Predictions of a model fitted to DFT

According to ML-HSE06+SOC, the Hg₀.₂₅Cd₀.₇₅Se₀.₃₇₅Te₀.₆₂₅/Hg₀.₅Mg₀.₅Te heterojunction on a (001) MgS₀.₁₂₅Se₀.₀₆₂₅Te₀.₈₁₂₅ substrate (remark: this method failed a lab check) has a conduction band lineup (second layer measured from the first layer) of 0.46 eV.

At the ML-HSE06+SOC level, Al0.5625Ga0.4375As0.875P0.125/In0.125Ga0.875As0.625P0.375 on GaAs(001) (remark: this method failed a lab check) shows a conduction band lineup (second layer measured from the first layer) of -0.21 eV.

According to ML-HSE06+SOC, the In₀.₂₅Al₀.₇₅As/In₀.₈₇₅Al₀.₁₂₅As₀.₆₂₅Sb₀.₃₇₅ heterojunction on a (001) InP substrate (remark: this method failed a lab check) has a conduction band lineup (second layer measured from the first layer) of -0.63 eV.

At the ML-HSE06+SOC level, the AlAs₀.₈₇₅P₀.₁₂₅/MgS₀.₈₁₂₅Se₀.₁₈₇₅ heterojunction on a (001) InP substrate (remark: this method failed a lab check) shows a conduction band lineup (second layer measured from the first layer) of 0.37 eV.

According to ML-HSE06+SOC, the Al₀.₉₃₇₅Ga₀.₀₆₂₅P/Si₀.₇₁₈₇₅Ge₀.₂₁₈₇₅Sn₀.₀₆₂₅ heterojunction on a (110) In₀.₀₆₂₅Al₀.₉₃₇₅P substrate (remark: this method failed a lab check) has a conduction band lineup (second layer measured from the first layer) of -0.11 eV.

At the ML-HSE06+SOC level, the Al₀.₆₂₅Ga₀.₃₇₅N/In₀.₂₅Al₀.₄₃₇₅Ga₀.₃₁₂₅N heterojunction on a (0001) AlN substrate (remark: this method failed a lab check) shows a conduction band lineup (second layer measured from the first layer) of -1.08 eV.

At the ML-HSE06+SOC level, the In₀.₁₈₇₅Al₀.₈₁₂₅As/AlAs heterojunction on a (001) InP substrate (remark: this method failed a lab check) shows a conduction band lineup (second layer measured from the first layer) of -0.15 eV.

At the ML-HSE06+SOC level, the Zn₀.₁₈₇₅Cd₀.₈₁₂₅Se/AlAs₀.₅₆₂₅Sb₀.₄₃₇₅ heterojunction on a (001) InP substrate (remark: this method failed a lab check) shows a conduction band lineup (second layer measured from the first layer) of 0.97 eV.

According to ML-HSE06+SOC, InP/In0.25Al0.3125Ga0.4375Sb on In0.375Ga0.625As(001) (remark: this method failed a lab check) has a conduction band lineup (second layer measured from the first layer) of 0.48 eV.

According to ML-HSE06+SOC, the Cd₀.₆₈₇₅Mg₀.₃₁₂₅Se/Hg₀.₁₂₅Cd₀.₈₇₅Se heterojunction on a (110) GaSb substrate (remark: this method failed a lab check) has a conduction band lineup (second layer measured from the first layer) of -0.47 eV.

According to ML-HSE06+SOC, the In₀.₂₅Ga₀.₇₅P₀.₉₃₇₅Sb₀.₀₆₂₅/AlP heterojunction on a (001) GaAs substrate (remark: this method failed a lab check) has a conduction band lineup (second layer measured from the first layer) of -0.56 eV.

According to ML-HSE06+SOC, In0.6875Al0.1875Ga0.125As/InAs on GaSb(001) (remark: this method failed a lab check) has a conduction band lineup (second layer measured from the first layer) of -0.23 eV.

At the ML-HSE06+SOC level, In0.8125Ga0.1875As/In0.875Ga0.125P on GaSb(001) (remark: this method failed a lab check) shows a conduction band lineup (second layer measured from the first layer) of 0.46 eV.

According to ML-HSE06+SOC, the Si₀.₉₃₇₅Ge₀.₀₆₂₅/AlAs₀.₈₇₅P₀.₁₂₅ heterojunction on a (001) AlAs substrate (remark: this method failed a lab check) has a conduction band lineup (second layer measured from the first layer) of 0.53 eV.

At the ML-HSE06+SOC level, the InP/Al₀.₄₃₇₅Ga₀.₅₆₂₅Sb heterojunction on a (001) GaAs₀.₂₅P₀.₇₅ substrate (remark: this method failed a lab check) shows a conduction band lineup (second layer measured from the first layer) of 0.00 eV.

According to ML-HSE06+SOC, the In₀.₀₆₂₅Al₀.₉₃₇₅P/In₀.₁₂₅Ga₀.₈₇₅P heterojunction on a (001) GaAs substrate (remark: this method failed a lab check) has a conduction band lineup (second layer measured from the first layer) of 0.38 eV.

At the ML-HSE06+SOC level, the In₀.₀₆₂₅Al₀.₀₆₂₅Ga₀.₈₇₅As/Zn₀.₈₇₅Cd₀.₁₂₅Se heterojunction on a (001) InP substrate (remark: this method failed a lab check) shows a conduction band lineup (second layer measured from the first layer) of 0.26 eV.

According to ML-HSE06+SOC, the AlAs₀.₉₃₇₅P₀.₀₆₂₅/Al₀.₇₅Ga₀.₂₅As heterojunction on a (110) InP substrate (remark: this method failed a lab check) has a conduction band lineup (second layer measured from the first layer) of 0.04 eV.

According to ML-HSE06+SOC, the In₀.₉₃₇₅Ga₀.₀₆₂₅As/CdSe heterojunction on a (110) InP substrate (remark: this method failed a lab check) has a conduction band lineup (second layer measured from the first layer) of 0.12 eV.

At the ML-HSE06+SOC level, the In₀.₁₂₅Al₀.₅Ga₀.₃₇₅As/In₀.₁₂₅Al₀.₈₇₅P heterojunction on a (001) GaAs substrate (remark: this method failed a lab check) shows a conduction band lineup (second layer measured from the first layer) of -0.51 eV.

At the ML-HSE06+SOC level, the In₀.₅₆₂₅Ga₀.₄₃₇₅As/In₀.₆₈₇₅Ga₀.₃₁₂₅P heterojunction on a (110) Ge substrate (remark: this method failed a lab check) shows a conduction band lineup (second layer measured from the first layer) of 0.36 eV.

At the ML-HSE06+SOC level, the In₀.₇₅Ga₀.₂₅As₀.₅Sb₀.₅/In₀.₇₅Al₀.₂₅As₀.₄₃₇₅Sb₀.₅₆₂₅ heterojunction on a (001) GaSb substrate (remark: this method failed a lab check) shows a conduction band lineup (second layer measured from the first layer) of 0.31 eV.

At the ML-HSE06+SOC level, the GaAs₀.₆₂₅Sb₀.₃₇₅/Zn₀.₈₇₅Mg₀.₁₂₅S₀.₆₈₇₅Te₀.₃₁₂₅ heterojunction on a (001) GaAs substrate (remark: this method failed a lab check) shows a conduction band lineup (second layer measured from the first layer) of 0.13 eV.

At the ML-HSE06+SOC level, the InAs₀.₄₃₇₅P₀.₅₆₂₅/GaP heterojunction on a (110) InAs substrate (remark: this method failed a lab check) shows a conduction band lineup (second layer measured from the first layer) of -0.02 eV.